Predictions of a model fitted to DFT for materials that may not exist:

[ML-r2SCAN+rVV10] amorphous W₀.₁₂Si₀.₃Te₀.₁₆S₀.₄₂ (remark: a learned potential made the glass): dens. = 3.5 g/cm³
[ML-r2SCAN+rVV10] amorphous Ge₀.₅₄Zr₀.₄₆O₂ (remark: a learned potential made the glass): dens. = 4.7 g/cm³
[ML-r2SCAN+rVV10] amorphous Zn₀.₃₅Sn₀.₂₉Ga₀.₁₈Al₀.₁₈O₁.₄₇ (remark: a learned potential made the glass): dens. = 5.5 g/cm³
[ML-r2SCAN+rVV10] amorphous Ta₀.₇₆Ga₀.₂₄O₂.₂₆ (remark: a learned potential made the glass): dens. = 7.0 g/cm³
[ML-r2SCAN+rVV10] amorphous Zn₀.₅₃In₀.₁₉Al₀.₁₇Ge₀.₁₁O₁.₂₉ (remark: a learned potential made the glass): dens. = 5.3 g/cm³
[ML-r2SCAN+rVV10] amorphous As₀.₃₈Sb₀.₂₆Te₀.₃₆ (remark: a learned potential made the glass): dens. = 5.6 g/cm³
[ML-r2SCAN+rVV10] amorphous Nb44Si39Al17 oxide (remark: a learned potential made the glass): dens. = 3.2 g/cm³
[ML-r2SCAN+rVV10] amorphous Si₀.₉₃K₀.₀₄Mg₀.₀₃O₁.₉₁ (remark: a learned potential made the glass): dens. = 2.2 g/cm³
[ML-r²SCAN] Co₀.₈₃Cr₀.₀₃B₀.₁₄ glass (remark: a learned potential made the glass): dens. = 8.5 g/cm³
[ML-r2SCAN+rVV10] amorphous Hf₀.₄₂La₀.₃₁Al₀.₂₄Ti₀.₀₃O₁.₇₂₅ (remark: a learned potential made the glass): dens. = 6.9 g/cm³
[ML-r2SCAN+rVV10] amorphous Ge₀.₂₆Si₀.₁₇S₀.₅₇ (remark: a learned potential made the glass): dens. = 2.7 g/cm³
[ML-r2SCAN+rVV10] amorphous SiCaOxNy (Si:Ca = 76:24, O:N = 71:29) (remark: a learned potential made the glass): dens. = 2.7 g/cm³
[ML-r2SCAN+rVV10] amorphous In₀.₂₉Al₀.₁₁Te₀.₆ (remark: a learned potential made the glass): dens. = 5.4 g/cm³
[ML-r2SCAN+rVV10] amorphous Mg61Te39 oxide (remark: a learned potential made the glass): dens. = 4.5 g/cm³
[ML-r2SCAN+rVV10] amorphous Si67Ca33 oxynitride with 35% N (remark: a learned potential made the glass): dens. = 2.8 g/cm³
[ML-r2SCAN+rVV10] amorphous Al₀.₆₉Sb₀.₁₈Se₀.₁₃ (remark: a learned potential made the glass): dens. = 4.0 g/cm³
[ML-r2SCAN+rVV10] amorphous Y₀.₃₆Zr₀.₃₃Hf₀.₂W₀.₁₁O₁.₉₃ (remark: a learned potential made the glass): dens. = 6.4 g/cm³
[ML-r2SCAN+rVV10] amorphous Bi₀.₀₇Ge₀.₃₅S₀.₅₈ (remark: a learned potential made the glass): dens. = 3.5 g/cm³
[ML-r2SCAN+rVV10] amorphous Ge₀.₂₅As₀.₃₅Se₀.₄ (remark: a learned potential made the glass): dens. = 4.6 g/cm³
[ML-r2SCAN+rVV10] amorphous Ta64Nb19Ti17 oxide (remark: a learned potential made the glass): dens. = 6.4 g/cm³
[ML-r2SCAN+rVV10] amorphous Hf54Te26Co20 oxide (remark: a learned potential made the glass): dens. = 7.5 g/cm³
[ML-r2SCAN+rVV10] amorphous BiYPbOxNy (Bi:Y:Pb = 53:43:4, O:N = 54:46) (remark: a learned potential made the glass): dens. = 6.9 g/cm³
[ML-r2SCAN+rVV10] amorphous TiTaOxNy (Ti:Ta = 87:13, O:N = 33:67) (remark: a learned potential made the glass): dens. = 5.1 g/cm³
[ML-r2SCAN+rVV10] melt-quenched amorphous indium-titanium-antimony-sulfur (78 at.% In, 7 at.% Ti, 8 at.% Sb and 7 at.% S) (remark: a learned potential made the glass): dens. = 6.4 g/cm³
[ML-r2SCAN+rVV10] amorphous Si66Al22B12 oxynitride with 26% N (remark: a learned potential made the glass): dens. = 2.5 g/cm³
[ML-r2SCAN+rVV10] melt-quenched amorphous Ga-Si-O (cation ratio Ga:Si = 75:25) (remark: a learned potential made the glass): dens. = 4.3 g/cm³
[ML-r2SCAN+rVV10] amorphous Al67Sr33 oxynitride with 10% N (remark: a learned potential made the glass): dens. = 3.6 g/cm³
[ML-r2SCAN+rVV10] amorphous SiAlOxNy (Si:Al = 64:36, O:N = 88:12) (remark: a learned potential made the glass): dens. = 2.6 g/cm³
[ML-r2SCAN+rVV10] amorphous Ba₀.₅₅Zr₀.₃₃Ge₀.₀₈B₀.₀₄O₁.₄₃ (remark: a learned potential made the glass): dens. = 5.2 g/cm³
[ML-r2SCAN+rVV10] amorphous Ag₀.₃₈La₀.₁₇Se₀.₂₈S₀.₁₇ (remark: a learned potential made the glass): dens. = 6.5 g/cm³
[ML-r2SCAN+rVV10] amorphous Al₀.₄₄Ti₀.₃₅P₀.₂₁O₁.₈₈₅ (remark: a learned potential made the glass): dens. = 3.2 g/cm³
[ML-r2SCAN+rVV10] amorphous Ge₀.₁₁Sb₀.₂Se₀.₅₄S₀.₁₅ (remark: a learned potential made the glass): dens. = 4.5 g/cm³